Machine-learning estimates, not calculations

estimated HSE06 gives a nearest-neighbor pair of a W_Al substitution and a Mg_Al substitution in α-Al2O3 a pair binding energy (Mg_Al(-1) + W_Al(0) → Mg_Al–W_Al(-1)) of 0.06 eV.
ML-HSE06 gives Mg on Si's site next to Mn on Si's site in diamond cubic Si (Fd-3m) a complex binding energy, Mg_Si(-1) + Mn_Si(+1) → Mg_Si–Mn_Si(0) of 1.44 eV.
estimated HSE06 gives Cl occupying one O site paired with the Mn_In substitutional defect at nearest-neighbour distance in bixbyite In2O3 a charge-conserving binding energy for Cl_O(+1) + Mn_In(+1) → Cl_O–Mn_In(+2) of -0.38 eV.
estimated HSE06 predicts that the F_O-Zn_Si pair in α-quartz SiO2 has a binding energy (positive if they attract) (F_O(-1) + Zn_Si(-2) → F_O–Zn_Si(-3)) of -0.93 eV.
surrogate HSE06 predicts that one La atom in place of a host Al atom immediately neighbouring one N atom in an interstitial position in wurtzite AlN has a binding energy (positive if they attract) (La_Al(0) + N_i(+2) → La_Al–N_i(+2)) of 0.41 eV.
ML-HSE06 predicts that the V_Si-Mn_i complex in 4H-SiC has a pair binding energy for a Fermi level at mid-gap of 4.55 eV.
ML-predicted HSE06 gives a nearest-neighbor pair of Re at a Hf site and La on the Hf site in HfO2 (Pca21) a pair binding energy for a Fermi level at the host's own trapped hole's level of -0.08 eV.